CaLaAlTiO$_{6}$ in P$\bar{1}$, triclinic / ML-r2SCAN / ε(0): 34.8
sodium orthoplumbate in P$\bar{1}$, triclinic / ML-r2SCAN / ε(0): 7.5
BiTaO4 in I41/amd / ML-r2SCAN / ε(0): 53.4
Li$_{3}$Mg$_{2}$TaO$_{6}$ in C2/m, monoclinic / ML-r2SCAN+U / ε(0): 20.3